compound, space group, system, theory, ionisation energy [eV]
YCsGeS4, P21, (1 0 2) slab, ML-r2SCAN+rVV10, 5.19
BaSrAs2, Cm, (001) surface, ML-r2SCAN+rVV10, 2.10
LiCa2IBr2ClF, P-1, (001) surface, ML-r2SCAN+rVV10, 7.35
SnGeN2, Pna21, (1 1 0) slab, ML-r2SCAN meta-GGA, 4.86
CaAsP, C2, (1 1 0) slab, ML-r2SCAN meta-GGA, 3.88
HgCa2Se3, Cmc21, (1 1 0) slab, ML-r2SCAN+rVV10, 5.77
YP3N6, Pa-3, (1 0 0) slab, ML-r2SCAN meta-GGA, 5.96
ZrBaS3, Pnma, (2 1 0) slab, ML-r2SCAN+rVV10, 5.75
Be4HgS5, I-4, (1 0 1) slab, ML-r2SCAN+rVV10, 6.50
Cs2Mn3F8, Cmmm, (111) surface, ML-r2SCAN+U, 4.68
CdY2BaSe5, I4/mcm, (1 1 2) slab, ML-r2SCAN+rVV10, 5.60
LiB5O2N4, P-4m2, (1 1 1) slab, ML-r2SCAN meta-GGA, 5.72
AgSbO2, Cmmm, (010) surface, ML-r2SCAN meta-GGA, 4.97
Tl4In2S5, P21/c, (100) surface, ML-r2SCAN+rVV10, 4.82
CuLaBa3As4, P21/c, (1 1 1) slab, ML-r2SCAN+rVV10, 3.07
Zn7Mg3Li10N10, Pmn21, (0 1 0) slab, ML-r2SCAN meta-GGA, 3.72